Machine-learning estimates, not calculations

crystal	theory	remark	work of separation W_sep [J/m2]
BiNbO4(100) grown on CaNb2O4(010)	estimated r2SCAN+rVV10	-	1.63
Pb(111) grown on TiAl3(101)	estimated r2SCAN+rVV10	-	1.85
RuO2(101) grown on Ti8C5(0001)	estimated r2SCAN+rVV10	-	5.99
Nb3Si2(110) grown on ZrGe2(021)	estimated r2SCAN+rVV10	-	3.39
AuSn(0001) grown on InF3(0001)	estimated r2SCAN+rVV10	this method failed a lab check: work of separation	0.57
Ag(100) grown on Tb2O2Te(103)	estimated r2SCAN+rVV10	this method failed a lab check: work of separation	1.01
monoclinic MoO2(10-1) grown on Ca2SnO4(010)	estimated r2SCAN+rVV10	this method failed a lab check: work of separation	1.43
P42/nmc HfO2(001) on I-42m Cu2ZnGeS4(001)	estimated r2SCAN+rVV10	-	0.94
Fm-3m NdSe(100) on Fm-3m NbC(100)	estimated r2SCAN+rVV10	-	1.34
TiSb2(110) grown on TaAs2(20-1)	estimated r2SCAN+rVV10	-	1.81
Bi2Ru2O7(110) grown on Y3TaO7(100)	estimated r2SCAN+rVV10	this method failed a lab check: work of separation	2.02
P21/m TaSe3(10-2) on I-43d Y2C3(110)	estimated r2SCAN+rVV10	-	1.99
Im-3m W(111) on Pbca ZnSb(001)	estimated r2SCAN+rVV10	this method failed a lab check: work of separation	2.74
P6322 Ni3N(0001) on R-3c Al2O3(0001)	estimated r2SCAN+rVV10	this method failed a lab check: work of separation	2.13
C2/m NbTe2(20-1) on I4/mmm ZrH2(101)	estimated r2SCAN+rVV10	-	0.93
TaMoN(001) grown on TaIr3(100)	estimated r2SCAN+rVV10	-	3.08
Nb21S8(100) grown on CaGa2As2(11-20)	estimated r2SCAN+rVV10	this method failed a lab check: work of separation	2.15
Zr(0001) deposited on HfO2(001) (tetragonal zirconia structure)	estimated r2SCAN+rVV10	this method failed a lab check: a work of adhesion's change between two substrates	2.42
TaRuSb(100) grown on AgAlSe2(101)	estimated r2SCAN+rVV10	-	1.56
Nb3Te(111) grown on MnTe(0001)	estimated r2SCAN+rVV10	this method failed a lab check: work of separation	1.83
Pt(111) grown on Mo2C(010)	estimated r2SCAN+rVV10	-	4.75
P-3m1 CaZn2As2(10-11) on F-43m CuBr(100)	estimated r2SCAN+rVV10	-	0.64
In(101) deposited on WSi2(110) (molybdenum disilicide structure)	estimated r2SCAN+rVV10	this method has passed no lab check, and failed one on pairs that react	1.79
Nb2AlC(0001) grown on Ga4GeO8(20-1)	estimated r2SCAN+rVV10	this method failed a lab check: work of separation	3.85
Ni3P(100) grown on YGe3(010)	estimated r2SCAN+rVV10	-	3.16
MgAl2O4(100) grown on LiI(100)	estimated r2SCAN+rVV10	-	1.16
Ni(001) deposited on Ti-terminated Ti3SiC2(0001) (312 MAX structure)	estimated r2SCAN+rVV10	this method has passed no lab check, and failed one on pairs that react	5.32
Ru(10-11) grown on Na2PtO2(011)	estimated r2SCAN+rVV10	this method failed a lab check: work of separation	0.89
K(110) deposited on HfO2(210) (polar orthorhombic hafnia structure)	estimated r2SCAN+rVV10	this method failed a lab check: a work of adhesion's change between two substrates	0.85
Cd(0001) deposited on Mo5Si3(101) (W5Si3 structure)	estimated r2SCAN+rVV10	this method has passed no lab check, and failed one on pairs that react	2.17
I4/mcm Hf2Si(101) on Pbam Ru5Si3(010)	estimated r2SCAN+rVV10	-	4.48
Os(0001) grown on Nb3Te4(10-10)	estimated r2SCAN+rVV10	-	2.29